Estimates, from a fitted model

For each compound: ML-estimated highest phonon frequency ω_max [cm⁻¹]; ML-estimated average atomic volume [Å³]; ML-estimated compression modulus [GPa]; ML-estimated thermal conductivity κ [W/(cm K)]; ML-estimated nanoindentation hardness [HV]
Ca$_5$Sb$_3$O$_{12}$F: 830 13.2 113 0.0210 564
La3Mo(ClO2)3: 800 16.4 84 0.0165 373
FeC$_3$Cl$_6$N$_3$: 1600 21 12.7 0.0194 137
Ba2BeWO6: 890 13.0 140 0.0333 1073
Cs$_2$NaMn(ZrN)$_6$: 620 17.4 100 0.052 882
HfAs$_2$: 250 18.5 129 0.0465 582
LaZnBr$_2$N$_2$F$_9$: 1200 19.0 16.7 0.0093 126
As$_2$CuS$_6$: 460 22 22.5 0.0274 151
Si$_3$WIn$_2$: 420 18.5 114 0.137 686
ScSi2BiO7: 1100 12.5 117 0.0266 844
Na3NdH6S6: 2200 18.5 18.8 0.0142 114
Y2BaO4: 600 15.6 119 0.0262 730
Cs$_3$Nb$_2$Se$_{11}$P: 430 32 15.7 0.0059 124
K$_{1.84}$Cs$_{0.16}$PdBr$_4$: 250 35 12.7 0.0096 69
LiI0.14Cl0.86: 230 19.0 30.1 0.0149 37.1
GaFeO2: 650 11.0 168 0.096 788
EuGd$_2$Ti$_2$O$_8$: 730 12.5 164 0.0201 892
CClO: 1900 18.0 7.3 0.0258 121
ZrPtO$_3$: 700 11.8 221 0.096 1056
Gd$_3$Lu$_5$O$_{12}$: 640 14.5 148 0.0439 958
KISe$_3$O$_9$: 860 15.9 24.7 0.0096 235
NaOGeN: 880 13.2 83 0.090 635
Zn$_{2.4}$Cd$_{0.6}$P$_2$: 330 18.9 70 0.0237 335
F$_4$K$_2$Pt: 520 17.7 28.0 0.0137 141
CsTaOF$_4$: 940 17.5 22.8 0.0079 269
MnCu$_2$O$_4$: 680 10.2 132 0.0347 710
LuH$_{1.96}$N$_{0.0196}$C$_{0.0004}$: 1300 10.6 87 0.441 456
Dy$_2$VH$_6$ClO$_6$: 2900 10.0 76 0.0168 349
BeP$_2$: 660 16.0 85 0.379 1081
Rb9GdAs4: 170 40 17.2 0.0069 88
CoSF: 540 13.7 77 0.051 565
K$_2$NaGa$_{0.97}$Cr$_{0.03}$F$_6$: 550 14.0 48.9 0.0257 244